Properties predicted by machine learning for real and hypothetical materials (not calculations):

crystal; space group; case; theory; remark; result
K10Si4O13; P-1; Fe on K's site; ML-r2SCAN with HSE06 band edges; further charges may be stable; (0/+) CTL above the VBM 3.66 eV
SrMgP2O7; P21/c; -; ML-r2SCAN; -; hole effective mass 10.7 mₑ
RaRuO3; R-3m, rhombohedral; O vacancy hopping, path: the easiest; ML-r2SCAN on a learned potential's paths; -; activation barrier for hopping 1.65 eV
BaPr2BeO5; I4/mcm, tetragonal; -; ML-r2SCAN; -; formation energy from the elements -3.31 eV atom⁻¹